Surrogate-model predictions

| compound | method | work per unit area to separate the interface into two free surfaces [J/m^2] |
|---|---|---|
| Pd20Te7 (01-12) (R-3)/ThTe (100) (Pm-3m) junction | ML-predicted r2SCAN+rVV10 | 4.05 |
| NbO (100) (Pm-3m)/Co2MnSn (111) (Fm-3m) junction | ML-predicted r2SCAN+rVV10 | 4.31 |